{"formula": "Ga2Zn6Mg", "sg": "#71", "xc": "ML-r2SCAN", "plasmonic quality −ε1/ε2 at 633 nm": 1.4}
{"formula": "Mo3Ag2Si5", "sg": "P4mm", "xc": "ML-r2SCAN", "plasmonic quality −ε1/ε2 at 633 nm": 0.0}
{"formula": "ScTa3Al2SiGe3", "sg": "P4/mbm", "xc": "ML-r2SCAN", "plasmonic quality −ε1/ε2 at 633 nm": 0.0}
{"formula": "Pd5Ni5Co8Al12Sc10", "sg": "#119", "xc": "ML-r2SCAN", "plasmonic quality −ε1/ε2 at 633 nm": 0.1}
{"formula": "MoBi2", "sg": "#139", "xc": "ML-r2SCAN", "plasmonic quality −ε1/ε2 at 633 nm": 0.0}
{"formula": "Au2Zr6MgLa", "sg": "#123", "xc": "ML-r2SCAN", "plasmonic quality −ε1/ε2 at 633 nm": 0.2}
{"formula": "Cu8S", "sg": "#221", "xc": "ML-r2SCAN", "plasmonic quality −ε1/ε2 at 633 nm": 0.5}
{"formula": "Fe2La3Ca", "sg": "#191", "xc": "ML-r2SCAN", "plasmonic quality −ε1/ε2 at 633 nm": 0.2}
{"formula": "Ga3Dy", "sg": "#221", "xc": "ML-r2SCAN", "plasmonic quality −ε1/ε2 at 633 nm": 0.3}
{"formula": "Pd2CuP4", "sg": "P-3", "xc": "ML-r2SCAN", "plasmonic quality −ε1/ε2 at 633 nm": 0.0}
{"formula": "Bi3Pd4MgBa2", "sg": "#115", "xc": "ML-r2SCAN+rVV10", "plasmonic quality −ε1/ε2 at 633 nm": 0.4}
{"formula": "Pt2Mo2Ag4Fe9", "sg": "#38", "xc": "ML-r2SCAN", "plasmonic quality −ε1/ε2 at 633 nm": 0.2}
{"formula": "TiPd2La2", "sg": "#166", "xc": "ML-r2SCAN+rVV10", "plasmonic quality −ε1/ε2 at 633 nm": 0.2}
{"formula": "Ir4MgCa5", "sg": "#12", "xc": "ML-r2SCAN", "plasmonic quality −ε1/ε2 at 633 nm": 0.1}
{"formula": "Pr2Au5Sn", "sg": "Cmcm", "xc": "ML-r2SCAN", "plasmonic quality −ε1/ε2 at 633 nm": 0.3}
{"formula": "In3Pd4CaBa2", "sg": "#115", "xc": "ML-r2SCAN", "plasmonic quality −ε1/ε2 at 633 nm": 0.7}
{"formula": "MoAu3La4", "sg": "#25", "xc": "ML-r2SCAN", "plasmonic quality −ε1/ε2 at 633 nm": 0.3}
{"formula": "AgNi2CuSb2", "sg": "#8", "xc": "ML-r2SCAN", "plasmonic quality −ε1/ε2 at 633 nm": 0.2}
{"formula": "CaAgPt3", "sg": "Cmcm", "xc": "ML-r2SCAN", "plasmonic quality −ε1/ε2 at 633 nm": 0.2}
{"formula": "GaCuTi4", "sg": "#97", "xc": "ML-r2SCAN", "plasmonic quality −ε1/ε2 at 633 nm": 0.1}
{"formula": "Rh6AuSb2", "sg": "C2/m", "xc": "ML-r2SCAN", "plasmonic quality −ε1/ε2 at 633 nm": 0.3}
{"formula": "ZnRhNi", "sg": "#164", "xc": "ML-r2SCAN", "plasmonic quality −ε1/ε2 at 633 nm": 0.3}
{"formula": "AlAu3Y2", "sg": "#69", "xc": "ML-r2SCAN", "plasmonic quality −ε1/ε2 at 633 nm": 0.7}
{"formula": "AlAuAg", "sg": "#63", "xc": "ML-r2SCAN", "plasmonic quality −ε1/ε2 at 633 nm": 0.5}